Estimates for ideal, clean interfaces

formula & method & remark & work of separation (WoS) [J/m^2] \\
\hline
Li(100)/RbAlF4(001) interface & ML-r2SCAN+rVV10 & this method failed a lab check: work of separation & 0.24 \\